# Surrogate-model predictions for materials that may not exist

We ran ML-r²SCAN on Al4Au3AgY2 [P-4m2] and found that its reflectance (dip in reflectance) is 37.3 %.

When Cu3AlAs2 [P63/mmc] is calculated with ML-r²SCAN, the reflectance (dip in reflectance) is 53.8 %.